Estimates, from a fitted model

For each compound: ML-estimated energy gap [eV]; ML-estimated Debye temperature [K]
Au2Y(AsO4)3, 2.7 300
RbB$_3$P$_2$S$_{10}$, 3.5 240
Si$_{0.99}$Ge$_{0.01}$, 1.1 620
Rb$_2$Ag$_{0.6}$Tl$_{0.4}$As$_3$Se$_6$, 1.6 150
Sn$_{0.08}$Ge$_{0.92}$Se$_2$, 2.2 180
Ba8Ge4S15, 3.2 210
Sr$_6$GaGd$_2$BrO$_{10}$, 4.5 360
Sm$_3$Sb$_2$O$_9$, 4.3 440
VZn$_2$N$_{2.82}$O$_{0.18}$ (#186), 2.2 500
Cu$_2$Zn$_{0.38}$Cd$_{0.62}$SnS$_4$, 1.4 280
Bi$_3$RbSe$_{4.75}$Te$_{0.25}$, 0.40 160
GdTlS$_2$, 2.2 200
Na$_{0.94}$Li$_{0.06}$TaCrO$_6$, 2.2 330
Ni$_3$H$_2$W$_6$Se$_6$S$_{19}$, 1.3 200
H$_2$CIS, 2.9 150
TeCl$_5$, 2.6 140